Rough figures, taken from calculations and perturbed at random

Within approximate HSE06, the Ge_Al-Zn_Al complex in α-Al2O3 is found to have a defect-pair binding energy for Ge_Al(-1) + Zn_Al(-1) → Ge_Al–Zn_Al(-2) of -0.34 eV. Within approximate HSE06, the Ca_Al-Ca_Al complex in 2H-AlN is found to have a binding energy for Ca_Al(+1) + Ca_Al(+1) → Ca_Al–Ca_Al(+2) of -0.59 eV. Within approximate HSE06, a nearest-neighbor pair of substitutional zirconium on the hafnium sublattice and a F_O substitution in HfO2 (Pca21) is found to have an energy released by the reaction F_O(0) + Zr_Hf(0) → F_O–Zr_Hf(0) of -0.1 eV. The Ga_Zn-V_O complex in crystalline InGaZnO4, with Ga and Zn ordered in rows was studied in approximate HSE06, where its binding energy for all-neutral constituents equals 0.17 eV.